Machine-learning estimates, not calculations

Q: What does ML-r2SCAN+rVV10 give for monoclinic Nb2Se3(10-1) on an antifluorite K2Te(110) substrate (remark: this method failed a lab check: work of separation)?
A: The work of interfacial separation is 0.39 J/m2.

Task: estimate the ML-r2SCAN+rVV10 result for Imm2 Cu2GeTe3(010) on Pm-3m LaPd3(100).
Answer: work of interfacial separation 1.93 J/m2

Q: What does ML-r2SCAN+rVV10 give for Pm-3m YPt3(100) on P4/mmm Ba2Nb5O9(001)?
A: The work of interfacial separation is 2.58 J/m2.

Q: What does ML-r2SCAN+rVV10 give for cubic BaMoO3(100) on an orthorhombic Rb2PtS2(001) substrate (remark: this method failed a lab check: work of separation)?
A: The work of interfacial separation is 0.47 J/m2.

Task: estimate the ML-r2SCAN+rVV10 result for tetragonal ZnSiAs2(110) on a tetragonal ZnSnP2(110) substrate.
Answer: work of interfacial separation 1.86 J/m2

Q: What does ML-r2SCAN+rVV10 give for orthorhombic CoAsS(100) on a cubic GaP(100) substrate?
A: The work of interfacial separation is 1.28 J/m2.

Task: estimate the ML-r2SCAN+rVV10 result for trigonal GaAsO4(0001) on a β-Zr2N2S(0001) substrate.
Answer: work of interfacial separation 1.71 J/m2

Task: estimate the ML-r2SCAN+rVV10 result for F-43m SiC(110) on P-62m NaO(10-10).
Answer: work of interfacial separation 1.99 J/m2

Task: estimate the ML-r2SCAN+rVV10 result for γ-Sr2GeSe4(010) on a tetragonal ZrO2(001) substrate.
Answer: work of interfacial separation 0.64 J/m2

Task: estimate the ML-r2SCAN+rVV10 result for hexagonal CuS(0001) on a cubic TiW(100) [bcc (100)] substrate.
Answer: work of interfacial separation 4.63 J/m2

Q: What does ML-r2SCAN+rVV10 give for Pnma Ni3B(001) on R-3m Sr2NBr(0001) (remark: this method failed a lab check: work of separation)?
A: The work of interfacial separation is 0.69 J/m2.

Q: What does ML-r2SCAN+rVV10 give for hexagonal Nb2GaC(0001) on a cubic YB12(111) substrate?
A: The work of interfacial separation is 8.2 J/m2.